Q: What does ML-DFT-HSE06 give for the (010) surface of sodium lithium ruthenium fluoride (NaLiRuF6) (space group C2/c) (from the bulk band edges)?
A: The ionization potential is 7.60 eV.

Q: What does ML-DFT-r2SCAN give for amorphous Si62Pt38 oxynitride with 33% N (remark: a learned potential made the glass)?
A: The estimated gap with tail states is 2.16 eV.

Q: What does ML-r²SCAN+rVV10 give for P4/nmm LaOCl(001) on Pm-3m SrTiO3(110) (remark: this method failed a lab check)?
A: The work of separation is 0.73 J/m².

Task: estimate the ML-HSE06 with spin–orbit coupling result for Al0.3125Ga0.6875N/In0.25Al0.75N on AlN(10−10) (remark: this method failed a lab check).
Answer: hole barrier from the first layer into the second -0.10 eV

Q: What does ML-DFT-r2SCAN give for Sr in dilute solid solution in Al (aluminum) (space group Fm-3m)?
A: The heat of solution from its element is 1.71 eV.

Q: What does ML-DFT-r2SCAN give for a-SiO2/(Lu,Ce)O_x/a-HfO2 (Lu:Ce = 75:25 in the interlayer) (remark: a learned potential made the glass; this method failed a lab check; the HfO2 is largely crystalline)?
A: The threshold shift is -0.321 V.

Task: estimate the ML-r²SCAN+rVV10 result for melt-quenched amorphous B0.42Te0.4W0.18O1.97 (remark: a learned potential made the glass).
Answer: Young's modulus 44.7 GPa

Task: estimate the ML-DFT-r2SCAN result for triclinic silver dimolybdate (remark: without LO-TO splitting).
Answer: highest zone-center phonon frequency 921 cm⁻¹

Q: What does ML-r²SCAN+rVV10 give for a neutral O vacancy defect in gallium zirconium oxide (Ga3ZrO6) (space group C2/m) (O-rich)?
A: The formation energy is 4.18 eV.

Task: estimate the ML-r²SCAN+D4 result for PrAsI (space group P4/nmm).
Answer: bulk modulus 29.2 GPa

Q: What does ML-r²SCAN+rVV10 give for Cd2Si3SbTe10 (space group Cmce)?
A: The formation energy is -0.14 eV per atom.

Q: What does ML-r²SCAN+rVV10 give for a graphite contact to 1L-ZrS3?
A: The unrelaxed work of separation is 0.32 J/m².

Task: estimate the ML-DFT-r2SCAN result for phenakite-type beryllium phosphorus nitride.
Answer: hole mass 1.30 m_e

Q: What does ML-DFT-r2SCAN give for the (10-10) surface of rhodium tin arsenide (Rh3Sn2As) (space group P-62m)?
A: The surface energy is 1.36 J/m².

Q: What does ML-DFT-HSE06 give for SrZrO2S (space group P4mm)?
A: The estimated band gap is 4.02 eV.

Task: estimate the ML-DFT-r2SCAN result for K4In3AlP4 (space group Pm).
Answer: bulk modulus 29.5 GPa